Formula  Space group  Functional  Remark  Result
Ca3YN3  P4/mmm, no. 123  ML-r2SCAN  -  shear modulus 50 GPa
PbHf0.25Sn0.75O3/silver antimonate heterojunction grown on Sr0.5Pb0.5HfO3(001)  -  an ML model of a dielectric-dependent hybrid + SOC  this method failed a lab check  electron barrier from the first layer into the second -2.58 eV
As3SbTe6 glass  -  ML-r2SCAN+rVV10  a learned potential made the glass  formation energy 0.10 eV/atom
TaNi3/silicon(001) interface, with B segregation  -  ML-r2SCAN with HSE06 band edges  this method failed a lab check  electron barrier 0.57 eV